Machine-learned estimates follow: all values approximate what the named method would give, and none is a calculation or measurement. Some random noise has been added.

Here the binding energy (positive if they attract) (between neutral defects) for nitrogen at the oxygen position neighboring interstitial niobium (N_O–Nb_i) in ceria (CeO2) (No. 225) is given by surrogate HSE06 hybrid DFT as about 2.58 eV.
The surrogate HSE06 hybrid DFT binding energy (energy released when two neutral defects form a neutral pair) for the H_Se substitutional defect directly beside a single Cu adatom in ML WSe₂ is 1.69 eV.
The entry for Bi on N's site next to interstitial Mn in wurtzite GaN (P63mc) records the surrogate HSE06 hybrid DFT E$_{bind}$ (neutral defects, isolated defects minus complex) as about 1.0 eV.
Within surrogate HSE06 hybrid DFT, the binding energy Eb (neutral pair from neutral constituents, energy cost of separating the pair) for the (N_i–Pd_i) defect complex in rutile tin(IV) oxide (P42/mnm) comes to 3.1 eV.
The surrogate HSE06 hybrid DFT binding energy of the complex for neutral pair from neutral constituents (positive means attraction) for the complex formed by substitutional Cd on the Ga site and an Au interstitial defect in GaAs is 1.2 eV.
[surrogate HSE06 hybrid DFT] The complex binding energy (neutral pair from neutral constituents, positive means attraction) for a pair made of a nitrogen dopant on an oxygen site and interstitial silver in alpha-quartz SiO2 (P3221, no. 154) is about 5.05 eV.
The surrogate HSE06 hybrid DFT value of the binding energy of the complex for neutral defects (energy cost of separating the pair) for the Pt-Sb pair (Pt_{i}–Sb_{Sn}) in rutile tin dioxide is about -0.2 eV.
